Estimates for ideal, clean interfaces

Calculations on C2/c Cu6Sn5(110) on F-43m GaP(110) with surrogate r²SCAN+rVV10 (remark: this method failed a lab check: work of separation) yield a work of interfacial separation of 1.2 J m⁻².